Surrogate-model predictions

orthorhombic Ru2Si (010)/rhombohedral BiAlO3 (11-20) interface by surrogate r²SCAN+rVV10 (remark: this method failed a lab check: work of separation) → ideal work of separation 2.39 J/m^2
Al3Sc (111)/rock salt-type TiN (001) by surrogate r²SCAN+rVV10 (remark: this method has passed no lab check, and failed one on pairs that react) → ideal work of separation 1.65 J/m^2
orthorhombic Cu2SnTe3 (010)/orthorhombic Sr2SnS4 (100) interface by surrogate r²SCAN+rVV10 (remark: this method failed a lab check: work of separation) → ideal work of separation 0.48 J/m^2
body-centered cubic W (111)/chalcopyrite CaGeN2 (001) interface by surrogate r²SCAN+rVV10 (remark: this method failed a lab check: work of separation) → ideal work of separation 3.54 J/m^2
Cmcm ScGe(010) on Fd-3m Si(100) by surrogate r²SCAN+rVV10 (remark: this method failed a lab check: work of separation) → ideal work of separation 2.48 J/m^2
rhombohedral Sb (0001)/pyrochlore Bi2Ru2O7 (111) interface by surrogate r²SCAN+rVV10 → ideal work of separation 0.68 J/m^2
orthorhombic SrSn (001)/orthorhombic YCuS2 (100) interface by surrogate r²SCAN+rVV10 (remark: this method failed a lab check: work of separation) → ideal work of separation 0.67 J/m^2
body-centered cubic V (110)/antifluorite Ir2P (100) interface by surrogate r²SCAN+rVV10 → ideal work of separation 6.74 J/m^2
hexagonal MoP (10-11)/tetragonal Ti5Te4 (100) interface by surrogate r²SCAN+rVV10 → ideal work of separation 1.34 J/m^2
monoclinic Pt6Si5 (001)/rhombohedral MoS2 (0001) interface by surrogate r²SCAN+rVV10 (remark: this method failed a lab check: work of separation) → ideal work of separation 0.83 J/m^2
In(101) on TaN(10−11) (ε-TaN structure) by surrogate r²SCAN+rVV10 (remark: this method has passed no lab check, and failed one on pairs that react) → ideal work of separation 1.68 J/m^2
cubic LaCd (100)/tetragonal TiAl3 (112) interface by surrogate r²SCAN+rVV10 → ideal work of separation 2.14 J/m^2
Pbam PbZrO3(001) on I4/mmm Ba3In2O6(001) by surrogate r²SCAN+rVV10 → ideal work of separation 2.67 J/m^2
orthorhombic Cu2SnTe3 (010)/tetragonal Na3PaF8 (110) interface by surrogate r²SCAN+rVV10 (remark: this method failed a lab check: work of separation) → ideal work of separation 0.19 J/m^2
tetragonal TaRu (101)/tetragonal BAsO4 (100) interface by surrogate r²SCAN+rVV10 (remark: this method failed a lab check: work of separation) → ideal work of separation 2.87 J/m^2
P-4m2 InGaAs2(100) [zincblende (110)] on I4/mmm PbF4(001) by surrogate r²SCAN+rVV10 → ideal work of separation 2.09 J/m^2
tetragonal Ir3Si (001)/tetragonal Na2HgO2 (001) interface by surrogate r²SCAN+rVV10 (remark: this method failed a lab check: work of separation) → ideal work of separation 0.69 J/m^2
rhombohedral NaInSe2 (11-20)/β-BiF3 (100) interface by surrogate r²SCAN+rVV10 → ideal work of separation 0.82 J/m^2
Cmcm ScGe(111) on C2/m Ni3Sn4(100) by surrogate r²SCAN+rVV10 → ideal work of separation 2.58 J/m^2
hexagonal TiB2 (10-12)/tetragonal GeO2 (100) interface by surrogate r²SCAN+rVV10 (remark: this method failed a lab check: work of separation) → ideal work of separation 2.34 J/m^2
tetragonal Rb2HgO2 (001)/cubic CuCl (110) interface by surrogate r²SCAN+rVV10 → ideal work of separation 0.21 J/m^2
P63/mmc Cd(0001) on F-43m AlSb(111)B by surrogate r²SCAN+rVV10 (remark: this method failed a lab check: work of separation) → ideal work of separation 0.94 J/m^2
Ce (001)/zircon-type ScPO4 (100) by surrogate r²SCAN+rVV10 (remark: this method failed a lab check: a work of adhesion's change between two substrates) → ideal work of separation 1.17 J/m^2
face-centered cubic Rh (111)/m-LaVO4 (010) interface by surrogate r²SCAN+rVV10 (remark: this method failed a lab check: work of separation) → ideal work of separation 0.88 J/m^2